These calculated values have been blurred a little, so none is exact

| Crystal | Symmetry | System | Functional | Remark | Result |
|---|---|---|---|---|---|
| wurtzite beryllia | P6₃mc | beryllium vacancy defect | approximate HSE | - | transition level above valence band (0/-1) 1.84 eV |
| cubic yttrium(III) oxide | - | vacancy–nitrogen complex (Vac(O)–N(O)) | approximate HSE | N_O–v_O(+6) has rearranged away from the named sites; N_O–v_O(+6) may not be converged; N_O–v_O(+5) may not be converged | transition level above valence band (+6/+5) -0.24 eV |
| monoclinic HfO2 | P21/c | N on O's site next to N on O's site | approximate HSE | - | transition level above valence band (+3/+2) 2.38 eV |
| aluminium oxide | R-3c | migration of the In(Al)–Vac(Al) pair, corundum, charge state -3 | approximate r²SCAN | - | migration barrier (in all three dimensions) 3.07 eV |
| wurtzite AlN | P63mc | Ge on Al's site next to Hf on Al's site | approximate HSE | - | binding energy (positive if they attract) (between neutral defects) 2.02 eV |
| wurtzite GaN | P63mc | Ca on Ga's site next to Ge on Ga's site | approximate HSE | - | transition level above valence band (+1/0) 0.27 eV |
| baddeleyite (zirconium oxide) | - | tantalum–aluminum complex (Ta(Zr)–Al(Zr)) | approximate HSE | the host may rearrange around Al_Zr–Ta_Zr(+2) | transition level above valence band (+2/+1) 0.7 eV |
| 4H-carborundum | P6₃mc | oxygen–gallium complex (Oᵢ–Ga(Si)) | approximate HSE | - | binding energy (positive if they attract) (Ga_Si(-1) + O_i(0) → Ga_Si–O_i(-1)) -0.09 eV |
| monoclinic gallia | - | carbon–beryllium complex (C(O)–Be(Ga)) | approximate HSE | - | binding energy (positive if they attract) (Be_Ga(-1) + C_O(0) → Be_Ga–C_O(-1)) -0.84 eV |
| elemental silicon | - | nitrogen–carbon complex (Nᵢ–Cᵢ) | approximate HSE | - | transition level above valence band (0/-1) 1.32 eV |
| zinc(II) sulfide | F-43m | migration of the Mg(Zn)–Vac(Zn) pair, zinc-blende, charge state -2 | approximate r²SCAN | - | migration barrier (in all three dimensions) 1.48 eV |
| gallium(III) arsenide | - | gallium–carbon complex (Ga(As)–C(As)) | approximate HSE | - | binding energy (positive if they attract) (C_As(-1) + Ga_As(+1) → C_As–Ga_As(0)) 0.33 eV |
| TaN | P-6m2 | Ni migration by the vacancy mechanism, WC-type, on Ta's site, paired with a vacancy of Ta | approximate r²SCAN | - | migration barrier (within the (0 0 1) plane) 2.64 eV |
| bixbyite indium sesquioxide | - | molybdenum–germanium complex (Mo(In)–Ge(In)) | approximate HSE | - | binding energy (positive if they attract) (between neutral defects) -0.41 eV |
| hafnon (hafnium orthosilicate) | - | phosphorus–phosphorus complex (P(Si)–P(Si)) | approximate HSE | - | transition level below conduction band (+2/0) 1.87 eV |